Machine-learning estimates for known or invented materials (not simulated directly)

the (1 0 0) orthorhombic Mg4O5Sr surface (No. 59) was studied in ML-DFT (r2SCAN), where its surface formation energy equals 0.86 J m⁻².

amorphous As13Sb19S50Se18 was studied in ML-r2SCAN with HSE06's shift (remark: a learned potential made the glass; this method failed a lab check), where its estimated Tauc gap equals 1.68 eV.